ML estimates for materials that may not exist (not first-principles results)

Within ML-r²SCAN, glassy 74SiO2-26HfO2 (mol%) (remark: a learned potential made the glass) is found to have a ΔEf of -2.99 eV per atom.
Within ML-r²SCAN, glassy 21.3Ta2O5-40SiO2-31MgO-7.7La2O3 (mol%) (remark: a learned potential made the glass) is found to have a ΔEf of -3.06 eV per atom.
Within ML-r²SCAN, glassy 77.7SiO2-18.7MgO-3.6Al2O3 (mol%) (remark: a learned potential made the glass) is found to have a ΔEf of -2.92 eV per atom.
glassy 87.9SiO2-9.9Y2O3-2.2TiO2 (mol%) was studied in ML-r²SCAN (remark: a learned potential made the glass), where its ΔEf equals -3.07 eV per atom.
Within ML-r²SCAN, amorphous Ga66Ta34 oxide (remark: a learned potential made the glass) is found to have a ΔEf of -2.55 eV per atom.
glassy Si13Ga11Se36Te40 was studied in ML-r²SCAN+D3 (remark: a learned potential made the glass), where its ΔEf equals -0.20 eV per atom.
Within ML-r²SCAN, glassy 60.1SiO2-22.7Ta2O5-17.2TiO2 (mol%) (remark: a learned potential made the glass) is found to have a ΔEf of -2.93 eV per atom.
Within ML-r²SCAN+D3, glassy Sb17Si20S14Se49 (remark: a learned potential made the glass) is found to have a ΔEf of -0.34 eV per atom.
glassy As38Ge21Sb31Se10 was studied in ML-r²SCAN+D3 (remark: a learned potential made the glass), where its ΔEf equals 0.03 eV per atom.
Within ML-r²SCAN+D3, glassy Ge23Se77 (remark: a learned potential made the glass) is found to have a ΔEf of -0.11 eV per atom.
glassy 62.6Al2O3-20.6Y2O3-13.1SiO2-3.7Ta2O5 (mol%) was studied in ML-r²SCAN (remark: a learned potential made the glass), where its ΔEf equals -3.27 eV per atom.
Within ML-r²SCAN+D3, glassy Sb10Te76Se14 (remark: a learned potential made the glass) is found to have a ΔEf of 0.06 eV per atom.
amorphous Si84Sr11Mg5 oxide was studied in ML-r²SCAN (remark: a learned potential made the glass), where its ΔEf equals -2.96 eV per atom.
Within ML-r²SCAN+D3, amorphous Sb19Si5Te76 (remark: a learned potential made the glass) is found to have a ΔEf of 0.04 eV per atom.
glassy 34.2Y2O3-53.7MgO-12.1SiO2 (mol%) was studied in ML-r²SCAN (remark: a learned potential made the glass), where its ΔEf equals -3.30 eV per atom.
Within ML-r²SCAN+D3, amorphous Si10As6S84 (remark: a learned potential made the glass) is found to have a ΔEf of -0.16 eV per atom.
Within ML-r²SCAN, amorphous Si55La45 oxide (remark: a learned potential made the glass) is found to have a ΔEf of -3.32 eV per atom.
glassy 78SiO2-22TiO2 (mol%) was studied in ML-r²SCAN (remark: a learned potential made the glass), where its ΔEf equals -2.94 eV per atom.
glassy 67.5SiO2-32.5La2O3 (mol%) was studied in ML-r²SCAN (remark: a learned potential made the glass), where its ΔEf equals -3.36 eV per atom.
glassy La0.65Si0.35O1.137N0.359 was studied in ML-r²SCAN (remark: a learned potential made the glass), where its ΔEf equals -2.93 eV per atom.
Within ML-r²SCAN, amorphous Si71Y29 oxynitride with 16% N (remark: a learned potential made the glass) is found to have a ΔEf of -2.83 eV per atom.
Within ML-r²SCAN+D3, glassy Ge27Sb8Se65 (remark: a learned potential made the glass) is found to have a ΔEf of -0.18 eV per atom.
Within ML-r²SCAN, amorphous Si64Al36 oxynitride with 14% N (remark: a learned potential made the glass) is found to have a ΔEf of -2.66 eV per atom.
amorphous Al90Sr10 oxide was studied in ML-r²SCAN (remark: a learned potential made the glass), where its ΔEf equals -3.15 eV per atom.
amorphous La48As44Ga8 oxynitride with 8% N was studied in ML-r²SCAN (remark: a learned potential made the glass), where its ΔEf equals -2.72 eV per atom.
Within ML-r²SCAN, glassy 54TiO2-46SiO2 (mol%) (remark: a learned potential made the glass) is found to have a ΔEf of -2.94 eV per atom.
Within ML-r²SCAN, glassy 29Al2O3-55.1MgO-15.9Ta2O5 (mol%) (remark: a learned potential made the glass) is found to have a ΔEf of -3.01 eV per atom.
amorphous Al55Si27Ti18 oxide was studied in ML-r²SCAN (remark: a learned potential made the glass), where its ΔEf equals -3.06 eV per atom.
Within ML-r²SCAN+D3, glassy Si31S10Se59 (remark: a learned potential made the glass) is found to have a ΔEf of -0.41 eV per atom.
amorphous Si38Sb16Te46 was studied in ML-r²SCAN+D3 (remark: a learned potential made the glass), where its ΔEf equals 0.05 eV per atom.
Within ML-r²SCAN+D3, amorphous Sb13Ga87 (remark: a learned potential made the glass) is found to have a ΔEf of -0.43 eV per atom.
amorphous Si56Y35Tb9 oxynitride with 40% N was studied in ML-r²SCAN (remark: a learned potential made the glass), where its ΔEf equals -2.49 eV per atom.